Estimates, from a fitted model

For each compound: ML-estimated optical dielectric constant; ML-estimated band gap energy [electron-volts]; ML-estimated bulk modulus [GPa]; ML-estimated formation enthalpy [eV/atom]
BiSbSTe2 | 27.2 0.28 42.5 -0.19
Mg7CdSe8 | 5.4 3.6 58 -1.40
NaGaS2 (space group C2/c) | 4.28 3.6 35.5 -1.18
SrP7 | 9.3 1.5 37.2 -0.38
NaGaS2O8 | 2.61 6.6 42.7 -1.84
I2Mn5O12Te4 | 4.42 3.0 47.6 -1.45
Cl2O5 | 2.91 4.5 10.7 -0.03
CaCd2Cl2O2 | 3.64 3.8 65 -1.99
BaCr2S4 | 7.1 1.5 67 -1.38
NiO0.87F0.13 | 4.67 3.8 182 -1.33
Cs6Mg3InCl15 | 2.64 5.8 18.6 -2.19
Cs12Ho3GaPt2S14 | 4.14 2.2 26.3 -1.52
CsMnO2 | 3.75 1.8 49.9 -1.93
Si0.9Ge0.1O2 | 2.41 7.7 45.1 -3.02
Ge0.75Fe0.25Te | 37.8 0.46 41.1 -0.16
Cu1.96Se0.06S0.94 | 9.2 1.9 87 -0.27
Y2Zr2O7 | 4.20 4.8 167 -3.84
FeI3 | 6.0 2.6 12.8 -0.30
Ca3.13Gd0.87Bi3 (space group I-43d) | 13.1 0.30 41.8 -1.02
La6Na8Zn3Fe2O18 | 3.87 2.6 97 -2.53
SiPO3 | 2.63 6.3 24.5 -2.55
Na0.3Li0.7Br | 2.90 7.1 23.7 -1.84
ZnCo2S4 | 10.4 1.0 106 -0.62
Ba2Cu(BrO)2 | 4.42 2.0 45.2 -2.28